Estimates, from a fitted model

ML-estimated energy gap [eV]:
Sr1.85Ca0.15Sb2S3O2 | 2.3
La0.29Gd0.71Cl3 | 5.8
K3LaAs2S8 | 2.4
PtCaNiO4 | 2.1
K3Sb0.46Bi1.54Cl9 | 2.8
Ca0.87Pr1.13CoO4 | 1.9
Li0.74Cu1.26ZnSnS4 (space group I-4) | 1.7
GePb2S3.92Se0.08 | 2.0
Sr7Cl2F12 | 8.9
HfO3Zn | 5.1
Ag3GaIn2Te6 | 1.1
AlGd4SbS9 (space group Aea2) | 2.4
P2PdRb2Se6 | 1.7
K0.95Cs0.05ReO4 | 4.5
Y0.97Sc0.03CuO2 | 3.6
Rb2CdGe3PdSe9 | 1.8
Se0.5WS1.5 (space group P6_3/mmc) | 1.9
CsHf0.42W1.58O6 | 3.5
TiPN3 | 2.1
NaFeSe2 | 0.8
Cs2SnI0.38Cl5.62 | 3.7
Sb7O5F11 (space group C2) | 4.3
CeGaS3 | 2.0
Dy2Na4GeBr2O6 | 4.4